the monoclinic As2Se3 (010)/orthorhombic PtGeSe (010) interface was studied in ML-r2SCAN+rVV10 (remark: this method failed a lab check), where its work of separation (WoS) equals 0.45 J/m².
A neutral missing sulfur atom (V_S) in rhombohedral Ca4C3S [No. 160] (in the sulfur-rich limit) was studied in ML-HSE06, where its defect formation energy equals 4.52 eV.
Cs2VBi2Te2ClO11 [P-1] was studied in ML-r2SCAN (remark: without LO-TO splitting), where its highest-frequency Γ mode without LO–TO splitting equals 844 cm-1.
Within ML-r2SCAN+rVV10, amorphous Nb94Al6 oxide (remark: a learned potential made the glass) is found to have a Young's modulus E of 64 GPa.
Within ML-r2SCAN, Hf2O(SO4)3 [R-3c] is found to have a static k value of 8.7.
Na on 3C-SiC(110) was studied in ML-r2SCAN, where its interfacial energy equals 2.06 J/m².
monolayer PbI2 on TiC(100) was studied in ML-r2SCAN+rVV10, where its W_ad (unrelaxed) equals 0.28 J/m².
Within ML-HSE06, monoclinic Au6SnAl2Hf3 [No. 6] is found to have a predicted band-gap energy of 0.00 eV.
a GaAs/In0.6875Ga0.3125As0.5P0.5 heterostructure, pseudomorphic on GaAs(001) was studied in ML-HSE06 + spin-orbit coupling (remark: this method failed a lab check), where its conduction band offset ΔE_c (positive if lower in the first layer) equals -0.26 eV.
Within ML-r2SCAN, orthorhombic Co5LaSb2 [No. 71] is found to have an enthalpy of formation of -0.09 eV atom⁻¹.
Within ML-r2SCAN, a (0 1 0)-oriented monoclinic C13H19NO2 surface [No. 9] (from the bulk band edges) is found to have an IP of 5.30 eV.
Within ML-r2SCAN, a (0001)-oriented rhombohedral Cd2SrAs6O18 surface [No. 166] is found to have an IP of 6.06 eV.
Within ML-r2SCANh, triclinic ZnAg2SiAsSe3 [No. 1] (remark: without LO-TO splitting) is found to have a highest-frequency Γ mode without LO–TO splitting of 426 cm-1.
Within ML-r2SCAN, amorphous S49Se21Ge17As13 (remark: a learned potential made the glass) is found to have a static relative permittivity ε_r of 6.85.
monoclinic Ni3Ga3NpEu2SbO15 [No. 14] was studied in ML-r2SCAN+U, where its predicted band-gap energy equals 0.00 eV.
CaHfO3/K0.5Ag0.5TaO3 on Sr0.5Pb0.5TiO3(001) was studied in an ML model of a dielectric-dependent hybrid + spin-orbit coupling (remark: this method failed a lab check), where its conduction band offset ΔE_c (positive if lower in the first layer) equals -2.63 eV.
Within ML-r2SCAN, orthorhombic SnMg2Y2LiC12 [No. 62] is found to have a modulus of rigidity of 63 GPa.
Within ML-r2SCAN, cubic KBa3Ge2Mo2O12 [No. 224] is found to have a predicted band-gap energy of 0.00 eV.
a NaSbO3/AgSb0.75Ta0.25O3 heterostructure, pseudomorphic on BaSn0.75Ti0.25O3(001) was studied in an ML model of a dielectric-dependent hybrid + spin-orbit coupling (remark: this method failed a lab check), where its valence band offset ΔE_v (positive if lower in the second layer) equals -0.80 eV.
KTa0.25Sb0.75O3/K0.5Ag0.5TaO3 on K0.5Ag0.5TaO3(001) was studied in an ML model of a dielectric-dependent hybrid + spin-orbit coupling (remark: this method failed a lab check), where its valence band offset ΔE_v (positive if lower in the second layer) equals -0.67 eV.
Within ML-r2SCAN, KRbPdSeS [P1] (remark: without LO-TO splitting) is found to have a highest-frequency Γ mode without LO–TO splitting of 306 cm-1.
Within ML-r2SCAN, monoclinic GeCaF6 [No. 12] is found to have a modulus of rigidity of 19.6 GPa.
La3RhAu3 [P3m1] was studied in ML-r2SCAN, where its intraband plasma frequency equals 2.80 eV.
Pr2In4Ni9Pt9 [P4/mbm] was studied in ML-r2SCAN, where its intraband plasma frequency equals 2.74 eV.
amorphous Al0.7Ta0.3O1.8/ML MoSe2 was studied in ML-r2SCAN with hybrid band edges (remark: a learned potential made the glass; this method failed a lab check), where its conduction-edge offset (insulator minus the semiconductor) equals 1.42 eV.
amorphous La2O3-WO3-SiO2 (molar ratio 41.8:49.6:8.5) was studied in ML-r2SCAN+rVV10 (remark: a learned potential made the glass), where its energy of formation ΔE_f equals -3.16 eV atom⁻¹.
Aluminum on the carbon site (Al_C) in cubic Be2C [No. 225] was studied in ML-HSE06 (remark: further charges may be stable), where its acceptor ionization energy (0/-) equals 1.38 eV.
Within ML-HSE06 + spin-orbit coupling, a Ga0.75In0.25As/Al0.9375In0.0625As heterostructure, pseudomorphic on GaAs(001) (remark: this method failed a lab check) is found to have a conduction band offset ΔE_c (positive if lower in the first layer) of 0.38 eV.
tetragonal Cu3MgAg2Sb4 [No. 115] was studied in ML-r2SCAN, where its intraband plasma frequency equals 4.92 eV.
a (1 2 1)-oriented tetragonal TaGaBa2O6 surface [No. 87] was studied in ML-r2SCAN, where its IP equals 5.76 eV.
Within ML-r2SCAN, tetragonal IrGa2Cu [No. 119] is found to have an enthalpy of formation of -0.27 eV atom⁻¹.
Within ML-r2SCAN+rVV10, amorphous Ga0.74Sr0.26O0.43N0.62 (remark: a learned potential made the glass) is found to have a mass per unit volume of 5.07 g/cc.